Predictions of a model fitted to DFT for materials that may not exist (not first-principles results):

We ran an ML model of a dielectric-dependent hybrid with spin–orbit coupling on β-Al0.75In0.25GaO3/β-Al1.25In0.5Ga0.25O3 on β-Al0.25Ga1.75O3(−201) (remark: this method failed a lab check) and found that its valence band offset ΔE<sub>v</sub> (positive if lower in β-Al<sub>1.25</sub>In<sub>0.5</sub>Ga<sub>0.25</sub>O<sub>3</sub>) is -0.07 eV. When a Co atom occupying a Mg lattice site in monoclinic Zn<sub>5</sub>MgTe<sub>5</sub>S in Cm, #8 is calculated with ML-HSE06 (remark: further charges may be stable), the ε(0/-) − E<sub>v</sub> is 1.66 eV.